Estimates, from a fitted model

# ML-estimated room-temperature thermal conductivity [W m⁻¹ K⁻¹]; ML-estimated bulk modulus [GPa]; ML-estimated modulus of rigidity [GPa]
La3Ge6N11 = 6.9 140 77
Er7Pd2Te2 = 3.03 66 27.8
Cu3NbS3.53Se0.47 = 2.86 45 26.4
CeP2Ru2 (I4/mmm) = 10.2 120 82
Ge2SiS4 = 1.66 21 14.5
ZrGeRh = 10.1 170 87
Y2S2Li = 18.0 73 40.1
V23C6 = 25.6 210 101
EuAs3Te3 = 0.86 29 16.6
TaAl0.8Ga0.2O4 = 3.16 220 102
NaGaS2 = 3.50 36 14.7
ScAgS2 = 1.37 69 26.6
Cs0.8Rb0.2F = 0.65 26 10.7
PCl5 = 1.23 7.5 4.45
K2La4O7 (C2/c) = 1.71 75 35.3
MnSbOs2 = 16.7 230 99
CsK5Te3 = 1.29 14 6.0
ZnSiN1.9Br0.1Yb0.02O0.03 (Pna21) = 10.5 180 100
CaCd2Sb1.4As0.6 = 1.66 48 24.7
CsMgBi = 1.97 18 11.9
Zr5MoC6 = 17.7 230 172
Ta3FeS9 (C2/m) = 3.10 52 31.6
ZnHf3F14 = 2.19 80 38.3
Zr0.94Y0.06O1.926 = 4.26 190 85